Learned estimates of DFT results for real and hypothetical materials:

Formula; Space group; System; Theory; Remark; Result
ScPt/ZrO₂ gate stack; -; -; ML-r2SCAN meta-GGA; a learned potential made the glass; work of adhesion Wad for rigid separation 3.34 J/m^2
KTcO₄ (potassium technetium oxide); #88; cobalt on the technetium site; ML-HSE06 hybrid DFT; further charges may be stable; (+/0) charge transition level above the VBM 1.56 eV
film of TiN(001) on LaOBr(001); -; -; ML-r2SCAN+rVV10 with HSE06 band edges; -; n-type SBH 0.48 eV
CeReO₄ (cerium rhenium oxide); #109; (101) slab; ML-r2SCAN meta-GGA; -; surface energy per unit area 1.10 J/m^2
non-crystalline Si₀.₆₄B₀.₂₉P₀.₀₇O₁.₈₉; -; -; ML-r2SCAN+rVV10; a learned potential made the glass; Young modulus 49.0 GPa
Rh₃Se₈ in contact with c-BN(001); -; -; ML-r2SCAN with HSE06 band edges; this method failed a lab check; n-type SBH 3.65 eV
amorphous Nd0.9Si0.1O1.13N0.28 on GaN; -; -; ML-r2SCAN with hybrid band edges; "a learned potential made the glass; this method failed a lab check; 4f levels left out"; conduction-band offset ΔEc (Nd₀.₉Si₀.₁O₁.₁₃N₀.₂₈ relative to GaN) 1.14 eV
Cr₇H₁₄Ge₂O₄; #2; vacant hydrogen site; ML-r2SCAN+rVV10 with HSE06 band edges; further charges may be stable; (0/−) charge transition level above the VBM 1.69 eV